## CaSiF6 in Fm-3m, no. 225
ML-r2SCAN results
shear modulus: 31.4 GPa

## AgGeSnP3 in Cc, no. 9
ML-r2SCAN results
shear modulus: 35.9 GPa

## NaSrVO4 in Pnma, no. 62
ML-r2SCAN+U results
shear modulus: 32.2 GPa

## Ca15Ag11Pd in F-43m, no. 216
ML-r2SCAN results
shear modulus: 13.4 GPa